Machine-learning estimates, not calculations

ML-estimated r2SCAN+rVV10 gives I4/mcm V5Si3(101) on R32 Ni3Se2(11-20) a work of separation of 4.24 J m-2.

ML-estimated r2SCAN+rVV10 predicts that Cr(110) on a TaB(101) substrate (remark: this method has passed no lab check, and failed one on pairs that react) has a work of separation of 3.9 J m-2.

ML-estimated r2SCAN+rVV10 gives ZrTe5(010) deposited on Co2AlSi2(0001) a work of separation of 0.6 J m-2.

ML-estimated r2SCAN+rVV10 gives MoB2(10-14) deposited on Pt(100) a work of separation of 4.58 J m-2.

ML-estimated r2SCAN+rVV10 gives Cmcm ScGe2(010) on R-3m BaGeF6(01-12) (remark: this method failed a lab check: work of separation) a work of separation of 0.98 J m-2.

ML-estimated r2SCAN+rVV10 predicts that FeNi3(111) deposited on Ni3Ge(111) has a work of separation of 4.58 J m-2.

ML-estimated r2SCAN+rVV10 gives Sn(110) deposited on SrMg2As2(10-11) (remark: this method failed a lab check: work of separation) a work of separation of 0.68 J m-2.

ML-estimated r2SCAN+rVV10 predicts that Fm-3m ZrN(100) on Fddd RuGa2(111) (remark: this method failed a lab check: work of separation) has a work of separation of 1.79 J m-2.